Surrogate-model predictions for materials that may not exist (not calculations)

At the ML-r²SCAN+D4 level, ordered Hf$_{0.2}$Ti$_{0.8}$O$_2$ (space group P-3m1) shows an incompressibility of 201 GPa.

At the ML-r2SCAN level, Bi$_2$Mo$_5$O$_{18}$ (space group C2) (remark: without LO-TO splitting) shows an ω$_{max}$(Γ) of 981 cm-1.

At the ML-r2SCAN level, Zr$_2$VAg (space group P4/mmm) shows a G of 35.7 GPa.

At the ML-HSE06 level, germanium on the arsenic site (GeAs) in Ag$_6$Hg$_3$As$_4$S$_{12}$ (space group R3) (remark: further charges may be stable) shows a (-1/0) thermodynamic transition level above the valence band edge of 0.37 eV.

According to ML-r2SCAN, Hf3Co2In3 (space group P-62m) has an ω$_p$ of 3.12 eV.

At the ML-r²SCAN+rVV10 level, the (110) surface of Zr3GeO8 (space group P-43m) shows a surface energy per unit area of 2.04 J/m2.

At the ML-r2SCAN level, YSc$_2$Ag$_3$B$_4$O$_{12}$ (space group P-1) shows a hole mass of 6.0 m₀.

According to ML-r2SCAN, TaSn$_{12}$RuRh$_9$ (space group P-42m) has an ω$_p$ of 2.71 eV.

According to ML-r2SCAN, Fe3Si on InGaAs2(110) has an interface energy per unit area of 2.04 J/m2.

According to an ML model of a dielectric-dependent hybrid + spin-orbit coupling, β-Al$_{1.25}$In$_{0.25}$Ga$_{0.5}$O$_3$/β-Ga$_{1.75}$Al$_{0.25}$O$_3$ (substrate: β-Al$_{0.5}$Ga$_{1.5}$O$_3$(010)) (remark: this method failed a lab check) has a valence band lineup (β-Al$_{1.25}$In$_{0.25}$Ga$_{0.5}$O$_3$ measured from β-Al$_{0.25}$Ga$_{1.75}$O$_3$) of -0.16 eV.

According to ML-r²SCAN+rVV10 with HSE06 band edges, a platinum(111) contact to cubic lanthanum oxide (110) (remark: this method failed a lab check) has a barrier height Φ$_{Bn}$ of 2.65 eV.

According to ML-r²SCAN+rVV10, the (111) surface of CaAu$_2$ (space group Fd-3m) has a workfunction of 3.23 eV.

At the ML-r²SCAN+rVV10 level, NiBi$_4$Te$_5$Pt$_2$ (space group P2$_1$/c) shows an incompressibility of 71 GPa.

According to ML-r²SCAN+rVV10, amorphous (SiO$_2$)$_{0.639}$(Al$_2$O$_3$)$_{0.204}$(B$_2$O$_3$)$_{0.122}$(P$_2$O$_5$)$_{0.034}$ (remark: a learned potential made the glass) has a ρ of 2.30 g cm⁻³.

At the ML-HSE06 level, NiCoIr$_2$O$_6$ (space group Pmmm) shows a predicted VBM–CBM gap of 0.00 eV.

According to ML-r2SCAN, the (110) surface of OsAs$_2$Se (space group Pnnm) has a surface energy per unit area of 1.01 J/m2.

According to ML-r2SCAN, a single Zr ↔ Ba site swap in Ba$_4$ZrO$_6$ (space group R-3c) (charge: 0) has a formation energy of a pair of neighbouring anti-site defects of 2.59 eV.

According to ML-r2SCAN, a dilute Ag dopant in Sn (space group I4$_1$/amd) has a solution energy E$_{sol}$ (elemental solute reference) of 0.42 eV.

According to ML-r²SCAN+rVV10, Ba$_3$Sr$_2$CdSn$_2$S$_8$ (space group Imma) has a hole mass of 0.60 m₀.

According to ML-r2SCAN, a dilute Ag solute in Ni (space group Fm-3m) has a solution energy E$_{sol}$ (elemental solute reference) of 1.27 eV.

At the ML-r2SCAN level, the (001) surface of NiVTe$_4$ (space group P2/m) shows a surface energy per unit area of 0.12 J/m2.

At the ML-r²SCAN+rVV10 level, Pm$_2$In$_2$SnTeS$_4$ (space group Iba2) (300 K) shows a k$_L$ (no isotope scattering) of 1.00 W m⁻¹ K⁻¹.

According to ML-r2SCAN, the (101) surface of CaPdIrSiIn (space group P4/nmm) has a workfunction of 3.24 eV.

At the ML-HSE06 + spin-orbit coupling level, Ge$_{0.375}$Si$_{0.625}$/Ga$_{0.5625}$In$_{0.4375}$P (substrate: Si$_{0.875}$Ge$_{0.125}$(001)) (remark: this method failed a lab check) shows a valence band lineup (Si$_{0.625}$Ge$_{0.375}$ measured from In$_{0.4375}$Ga$_{0.5625}$P) of 0.33 eV.